Learned estimates of DFT results (not first-principles results).

ML-r²SCAN+U predicts that MnSbO4 (Cm) has an E$_f$ of -1.76 eV/atom.

ML-r²SCAN predicts that paired Ag-on-Ga and Ga-on-Ag antisites in orthorhombic GaAgSe$_2$ (charge: 0) has a defect formation energy E$_{form}$ of a closely spaced antisite pair of 1.39 eV.

ML-r²SCAN predicts that SnNi$_2$LaP (#107) has a K$_0$ of 109 GPa.

ML-r²SCAN gives Fr3Cs3Mg2H16 (P63mc) a m$_h$* of 2.32 m_e.

ML-r²SCAN with hybrid band edges predicts that the a-Al$_{0.7}$B$_{0.3}$N/3C-SiC heterojunction (remark: a learned potential made the glass; this method failed a lab check) has a conduction band offset E$_c$(Al$_{0.7}$B$_{0.3}$N$_1$) − E$_c$(3C-SiC) of 2.05 eV.

ML-r²SCAN gives the (041) surface of PtNiAl2 (Cmcm) a surface energy σ of 1.72 J/m^2.

ML-HSE predicts that CuLaSrS$_3$(001) surface (#62) (from the bulk band edges) has an E$_{vac}$ − E$_{VBM}$ of 3.48 eV.

ML-r²SCAN with HSE06's shift gives amorphous Hf73Ba27 oxide (remark: a learned potential made the glass; this method failed a lab check) an estimated Tauc gap of 5.47 eV.